Output of a DFT surrogate (not simulated directly):

When BaLu6Ti7O24 (space group P2_1/m) is calculated with ML-r2SCAN meta-GGA, the mean electron mass is 3.3 m_e. We ran ML-r2SCAN+rVV10 on BiPaO4 (space group C2/m) and found that its mean electron mass is 3.9 m_e. We ran ML-r2SCAN+rVV10 on C12H14Se2 (space group P2_1) and found that its mean electron mass is 3.0 m_e. When Fr3AlH6 (space group Fm-3m) is calculated with ML-r2SCAN meta-GGA, the mean electron mass is 0.37 m_e.